Estimated by a model fitted to DFT

zinc-blende SiGe, complex of O on the Ge sublattice and C at a site normally held by Ge at nearest-neighbour separation, an ordered alloy by ML-predicted HSE06 (remark: shallow levels aren't counted) -> transition level above valence band (+1/0) 0.41 eV
rutile TiO2, substitutional C on the O site and a single W atom replacing Ti on neighbouring sites by ML-HSE06 (remark: shallow levels aren't counted) -> +4/0 ionization level above the VBM 2.41 eV
m-ZrO2, nearest-neighbor pair of interstitial Cl and Cd substituting for Zr by ML-predicted HSE06 (remark: shallow levels aren't counted) -> +3/+2 ionization level above the VBM 0.15 eV
beta-Si3N4, nearest-neighbour pair of Zr occupying one Si site and substitutional C on the Si site by ML-estimated HSE06 (remark: shallow levels aren't counted) -> energy of the -1/-2 transition above the valence band top 3.86 eV